Estimates from a network trained on simulations for known or invented materials:

ML-r²SCAN+rVV10 with HSE06 band edges run on I4₁md NbP(001)/I4/mmm Ba₄As₂O(001) contact (remark: this method failed a lab check) finished: Schottky barrier height for electrons = -0.1 eV
ML-HSE06 run on tetragonal CsLiHgTe₂ (space group I-4m2, no. 119) finished: estimated band-gap energy = 1.4 eV